Estimated by a model fitted to DFT

| formula | space group | system | theory | result |
|---|---|---|---|---|
| orthorhombic Si2N2O | - | Cl on N's site next to Zn on Si's site | ML-estimated HSE06 | energy lowering upon pairing, Cl_N(0) + Zn_Si(-2) → Cl_N–Zn_Si(-2) 1.05 eV |
| bulk 2H-MoS2 | - | interstitial Cl next to interstitial Fe | ML-predicted HSE06 | neutral-state association energy 0.95 eV |
| β-Ga2O3 | - | F_i-K_i complex | surrogate HSE06 | binding energy (positive if they attract) (Fermi level at the host's own trapped hole's level) 0.05 eV |
| rock-salt MgO | - | 1NN complex of Sc at a site normally held by Mg with the H interstitial | ML-estimated HSE06 | binding energy of the pair in charge state 0 1.13 eV |
| InGaZnO4 | P2/m | Fe atom occupying an In site next to Li at a Ga site, an ordered alloy | estimated HSE06 | binding energy with pair and constituents neutral 0.34 eV |
| 3C-GaP | - | C_P-Cd_Ga pair | ML-predicted HSE06 | binding energy with the Fermi level at the valence band's top 0.02 eV |
| bixbyite In2O3 | - | Al_In substitutional defect adjacent to the Sb-on-In substitution | estimated HSE06 | binding energy associated with Al_In(0) + Sb_In(+2) → Al_In–Sb_In(+2) 0.07 eV |
| 4H-SiC | - | Al_Si substitutional defect as a nearest neighbour of Au occupying one C site | ML-predicted HSE06 | binding energy of the -2 complex 0.02 eV |
| low quartz (SiO₂) | - | vanadium interstitial next to substitutional phosphorus on the oxygen site | estimated DFT-HSE06 | association energy (energy cost of separating the pair) for Fermi energy at mid-gap 2.68 eV |
| rutile TiO2 | - | Nb-on-Ti substitution paired with the Sn-on-Ti substitution at nearest-neighbour distance | estimated HSE06 | binding energy for Nb_Ti(0) + Sn_Ti(0) → Nb_Ti–Sn_Ti(0) -0.07 eV |
| cubic Y2O3 | - | Ge on Y's site next to interstitial Mn | ML-HSE06 | binding energy (positive if they attract) (between neutral defects) 2.17 eV |
| bulk 2H-WS2 | - | one Sn atom in place of a host W atom as a nearest neighbour of one C atom in place of a host S atom | estimated HSE06 | pair binding energy (C_S(0) + Sn_W(-1) → C_S–Sn_W(-1)) 0.5 eV |